## Pm-3m RuAl(110) on Pnnm In4Te3(010)
ML-r2SCAN+rVV10 with HSE06 band edges results
remark: this method failed a lab check
electron barrier: 0.17 eV

## film of H-phase Ti₂AlN(0001) on InSe(0001) (P6₃/mmc)
ML-r2SCAN+rVV10 with HSE06 band edges results
remark: this method failed a lab check
electron barrier: 0.68 eV

## film of face-centered cubic Al(110) on cubic KCl(100)
ML-r2SCAN+rVV10 with HSE06 band edges results
remark: this method failed a lab check
electron barrier: 2.24 eV

## film of tetragonal WSi₂(001) on tetragonal Cu₂ZnGeSe₄(001)
ML-r2SCAN+rVV10 with HSE06 band edges results
remark: this method failed a lab check
electron barrier: 0.08 eV

## Fd-3m HfW2(111) on Imma MgB7(011)
ML-r2SCAN+rVV10 with HSE06 band edges results
remark: this method failed a lab check
electron barrier: 0.83 eV

## film of body-centered cubic Nb(110) on monoclinic HfZrO₄(001) [ferroelectric hafnia (100)]
ML-r2SCAN+rVV10 with HSE06 band edges results
remark: this method failed a lab check
electron barrier: 1.31 eV

## film of body-centered cubic Ta(110) on cubic ZnSe(110)
ML-r2SCAN+rVV10 with HSE06 band edges results
remark: this method failed a lab check
electron barrier: 0.24 eV

## film of cubic HfW₂(100) on monoclinic ScTaO₄(111̄)
ML-r2SCAN+rVV10 with HSE06 band edges results
remark: this method failed a lab check
electron barrier: 1.28 eV

## film of cubic ZrMo₂(111) on tetragonal Sr₃Ti₂O₇(001)
ML-r2SCAN+rVV10 with HSE06 band edges results
remark: this method failed a lab check
electron barrier: 0.07 eV

## film of H-phase Ti₂AlN(0001) on cubic Ca₃SnO(100)
ML-r2SCAN+rVV10 with HSE06 band edges results
remark: this method failed a lab check
electron barrier: 0.69 eV

## Pm-3m YMg(100) on P4/nmm SmSF(001)
ML-r2SCAN+rVV10 with HSE06 band edges results
remark: this method failed a lab check; 4f levels left out
electron barrier: -0.37 eV

## I41/amd YSi2(103) on R-3m MgCN2(01-12)
ML-r2SCAN+rVV10 with HSE06 band edges results
remark: this method failed a lab check
electron barrier: 2.35 eV

## film of monoclinic Cu₆Sn₅(001) on cubic NaCl(110)
ML-r2SCAN+rVV10 with HSE06 band edges results
remark: this method failed a lab check
electron barrier: 2.65 eV

## film of tetragonal Ti₅Te₄(110) on cubic Rb₂Se(111)
ML-r2SCAN+rVV10 with HSE06 band edges results
remark: this method failed a lab check
electron barrier: 1.19 eV

## I4/mmm Y2BiO2(101) on I-42d AgInTe2(110)
ML-r2SCAN+rVV10 with HSE06 band edges results
remark: this method failed a lab check
electron barrier: 0.18 eV

## Pm-3m RuAl(100) on F-43m LiAlSi(110)
ML-r2SCAN+rVV10 with HSE06 band edges results
remark: this method failed a lab check
electron barrier: 0.25 eV

## film of fcc Cu(111) on tetragonal CdSnP₂(110)
ML-r2SCAN+rVV10 with HSE06 band edges results
remark: this method failed a lab check
electron barrier: 0.22 eV

## film of α-Co₂Si(100) on hexagonal LaSeF(101̄2)
ML-r2SCAN+rVV10 with HSE06 band edges results
remark: this method failed a lab check
electron barrier: 0.46 eV

## film of cubic LaSe(100) on tetragonal Rb₂CaH₄(001)
ML-r2SCAN+rVV10 with HSE06 band edges results
remark: this method failed a lab check
electron barrier: 0.49 eV

## film of orthorhombic YGe(010) on rhombohedral KLaS₂(101̄4), lattice match 4
ML-r2SCAN+rVV10 with HSE06 band edges results
remark: this method failed a lab check
electron barrier: 0.41 eV

## film of hexagonal Ti(0001) on α-GaF₃(0001), lattice match 2
ML-r2SCAN+rVV10 with HSE06 band edges results
remark: this method failed a lab check
electron barrier: 0.86 eV

## film of fluorite-type PtIn₂(110) on trigonal Pd₃P₂S₈(0001)
ML-r2SCAN+rVV10 with HSE06 band edges results
remark: this method failed a lab check
electron barrier: 0.45 eV

## film of monoclinic MoO₂(010) on orthorhombic AlGaN₂(100) [wurtzite (11-20)]
ML-r2SCAN+rVV10 with HSE06 band edges results
remark: this method failed a lab check
electron barrier: 2.10 eV

## film of L12 ThRh₃(100) on cubic perovskite KTaO₃(100)
ML-r2SCAN+rVV10 with HSE06 band edges results
remark: this method failed a lab check
electron barrier: -0.06 eV